Estimates, from a fitted model

Columns: ML-estimated melting point [K]; ML-estimated Debye characteristic temperature [kelvin]; ML-estimated thermal conductivity [W/(m K)]; ML-estimated average volume per atom [Å³]
Lu2SiS5 1700 280 2.00 21
SnCd2 520 180 37.8 26
SrBi2 1000 150 11.0 33
CdK2Br4 760 140 0.76 34
Mo0.6Nb0.4 2500 390 125 16.4
Os3Y5 1700 230 5.0 23
YP2 1700 410 3.45 20
Cs2ZnI4 (dicesium zinc tetraiodide) 740 95 0.478 47